a-Ti0.9Ba0.1O1.63N0.18 on a GaN substrate
functional: ML-r2SCAN with hybrid band edges
remark: a learned potential made the glass; this method failed a lab check
conduction band offset Ec(insulator) − Ec(semiconductor): 0.66 eV

a-Si0.6Cu0.4O1.6 on a Ge substrate
functional: ML-r2SCAN with hybrid band edges
remark: a learned potential made the glass; this method failed a lab check
conduction band offset Ec(insulator) − Ec(semiconductor): 2.77 eV

amorphous Mg0.7B0.3O1.15 on GaN
functional: ML-r2SCAN with hybrid band edges
remark: a learned potential made the glass; this method failed a lab check
conduction band offset Ec(insulator) − Ec(semiconductor): 2.18 eV

a-Y0.5Ga0.5O0.91N0.39 on a GaN substrate
functional: ML-r2SCAN with hybrid band edges
remark: a learned potential made the glass; this method failed a lab check
conduction band offset Ec(insulator) − Ec(semiconductor): 0.71 eV

amorphous Al0.6Mg0.4O0.95N0.24 on monolayer WS2
functional: ML-r2SCAN with hybrid band edges
remark: a learned potential made the glass; this method failed a lab check
conduction band offset Ec(insulator) − Ec(semiconductor): 2.19 eV

a-Si0.5In0.5O1.5N0.17 on a 4H-SiC substrate
functional: ML-r2SCAN with hybrid band edges
remark: a learned potential made the glass; this method failed a lab check
conduction band offset Ec(insulator) − Ec(semiconductor): -0.83 eV

a-Si0.8B0.2O1.63N0.18 on a 1L-WSe2 substrate
functional: ML-r2SCAN with hybrid band edges
remark: a learned potential made the glass; this method failed a lab check
conduction band offset Ec(insulator) − Ec(semiconductor): 2.37 eV

a-Si0.8B0.2O1.16N0.5 on a 4H-SiC substrate
functional: ML-r2SCAN with hybrid band edges
remark: a learned potential made the glass; this method failed a lab check
conduction band offset Ec(insulator) − Ec(semiconductor): 2.84 eV

a-Mg0.8Al0.2O1.1 on a 1L-WS2 substrate
functional: ML-r2SCAN with hybrid band edges
remark: a learned potential made the glass; this method failed a lab check
conduction band offset Ec(insulator) − Ec(semiconductor): 2.69 eV

a-Sc0.7Er0.3Se1.5 on a 4H-SiC substrate
functional: ML-r2SCAN with hybrid band edges
remark: a learned potential made the glass; this method failed a lab check; 4f levels left out
conduction band offset Ec(insulator) − Ec(semiconductor): 0.16 eV

a-Dy0.7Si0.3O1.65 on a 1L-WSe2 substrate
functional: ML-r2SCAN with hybrid band edges
remark: a learned potential made the glass; this method failed a lab check; 4f levels left out
conduction band offset Ec(insulator) − Ec(semiconductor): 2.47 eV

a-B0.6Hf0.4O1.7 on a 4H-SiC substrate
functional: ML-r2SCAN with hybrid band edges
remark: a learned potential made the glass; this method failed a lab check
conduction band offset Ec(insulator) − Ec(semiconductor): 1.82 eV

a-Lu0.8P0.2O1.7 on a 4H-SiC substrate
functional: ML-r2SCAN with hybrid band edges
remark: a learned potential made the glass; this method failed a lab check
conduction band offset Ec(insulator) − Ec(semiconductor): 1.03 eV

a-Ti0.8Sr0.2O1.8 on a GaN substrate
functional: ML-r2SCAN with hybrid band edges
remark: a learned potential made the glass; this method failed a lab check
conduction band offset Ec(insulator) − Ec(semiconductor): 0.96 eV

a-Sc2Se3 on an InP substrate
functional: ML-r2SCAN with hybrid band edges
remark: a learned potential made the glass; this method failed a lab check
conduction band offset Ec(insulator) − Ec(semiconductor): 1.49 eV

a-Dy2O3 on a Si substrate
functional: ML-r2SCAN with hybrid band edges
remark: a learned potential made the glass; this method failed a lab check; 4f levels left out
conduction band offset Ec(insulator) − Ec(semiconductor): 1.46 eV